Properties predicted by machine learning (not simulated directly).

* film of MgAu(110) on tetragonal zirconia(001): ML-r2SCAN+rVV10 with HSE06 band edges (remark: this method failed a lab check) barrier height ΦBn 0.92 eV